Machine-learning estimates for materials that may not exist (not simulated directly).

ML-r2SCAN meta-GGA predicts that SrLi3Rh (space group Pm-3m) has a plasma energy of 4.13 eV.
ML-r²SCAN+U predicts that Sr$_2$MnHfO$_6$ (space group P4/mmm) has a modulus of rigidity (G) of 119 GPa.
ML-r2SCAN meta-GGA predicts that the (001) face of Mo$_3$Si (space group P4$_2$/nbc) has a surface formation energy of 2.68 J m⁻².
ML-r²SCAN+rVV10 gives the Re(0001)/rock salt-type ZrN(001) interface (remark: this method failed a lab check) a work of separation (WoS) of 3.20 J m⁻².
ML-HSE06 + spin-orbit coupling predicts that the interface of In$_{0.125}$Ga$_{0.875}$As$_{0.125}$Sb$_{0.875}$ with Al$_{0.9375}$In$_{0.0625}$Sb (substrate: GaSb(001)) (remark: this method failed a lab check) has a CBO (In$_{0.0625}$Al$_{0.9375}$Sb relative to In$_{0.125}$Ga$_{0.875}$As$_{0.125}$Sb$_{0.875}$) of 0.66 eV.
an ML model of a dielectric-dependent hybrid + spin-orbit coupling gives the interface of NaSbO$_3$ with LaAlO$_3$ (substrate: SrZr$_{0.75}$Ti$_{0.25}$O$_3$(001)) (remark: this method failed a lab check) a CBO (LaAlO$_3$ relative to NaSbO$_3$) of 2.97 eV.
ML-r2SCAN meta-GGA predicts that the (120) face of Rb$_2$Cu$_5$Au$_5$ (space group Pmmm) has a vacuum work function of 3.30 eV.
ML-r2SCAN meta-GGA predicts that the (310) surface of Li2Rh3Al5 (space group I4/m) has a surface formation energy of 1.49 J m⁻².